Task: estimate the ML-r2SCAN meta-GGA result for a (114) slab of Y8Ag2In in C2/m.
Answer: specific surface energy 1.08 J/m²

Q: What does ML-r2SCAN+rVV10 with HSE06 band edges give for diamond-structured C(111) with an AgMg(110) overlayer?
A: The n-type Schottky barrier height is 3.78 eV.

Q: What does ML-r2SCAN meta-GGA give for CsAg2AsSe3S in Ama2?
A: The static dielectric constant is 9.1.

Task: estimate the ML-DD-RSH-CAM result for a missing selenium atom (v_Se) in KAuSe in Cmcm (remark: further charges may be stable).
Answer: (+/0) charge transition level above the VBM 0.41 eV

Q: What does ML-r2SCAN+rVV10 give for glassy Ti0.7Mg0.3Ox (remark: a learned potential made the glass)?
A: The density is 3.75 g/cm3.

Task: estimate the ML-r2SCAN+rVV10 result for Ba2CaAl2As4 in C2/m (remark: without LO-TO splitting).
Answer: highest phonon wavenumber at q = 0 (without LO–TO splitting) 379 1/cm

Q: What does ML-r2SCAN meta-GGA give for In in dilute solid solution in Rh (rhodium metal)?
A: The enthalpy of solution from the pure element is -0.41 eV.

Task: estimate the ML-r2SCAN meta-GGA result for glassy Mg0.59Al0.33Si0.08Ox (remark: a learned potential made the glass).
Answer: estimated energy gap including band tails 3.69 eV

Task: estimate the ML-HSE06 hybrid DFT result for Ti2Te3S3 in Pm.
Answer: estimated band-gap energy 0.00 eV

Task: estimate the ML-r2SCAN meta-GGA result for the (111) surface of BaTa2SnSb in P4/nmm.
Answer: S adsorption energy (r2SCAN) -2.97 eV

Task: estimate the ML-r2SCAN meta-GGA result for Zn in dilute solid solution in Ir (iridium) in Fm-3m.
Answer: enthalpy of solution from the pure element -0.20 eV

Q: What does ML-HSE06 + SOC give for the InGaP (In fraction 0.875)/SiGe (Ge fraction 0.34375) heterojunction, pseudomorphic on Si(001) (remark: this method failed a lab check)?
A: The valence band discontinuity ΔEv (positive if higher in the first layer) is -0.15 eV.